{"formula": "amorphous Si82Zr14Ca4 oxynitride with 44% N", "xc": "ML-r²SCAN", "remark": "a learned potential made the glass", "static relative permittivity": 8.3}